Surrogate-model predictions

| Compound | Space group | System | Functional | Result |
|---|---|---|---|---|
| theta-Al2O3 | - | Ca_Al–Ba_Al pair | estimated HSE06 | pairing energy (neutral defects, > 0 is attractive) 1.17 eV |
| α-quartz SiO2 | P3221 | C on Si's site next to Sr on Si's site | estimated HSE06 | pairing energy ((C_Si–Sr_Si)′′ formed from C_Si^× + Sr_Si′′, > 0 is attractive) 1.33 eV |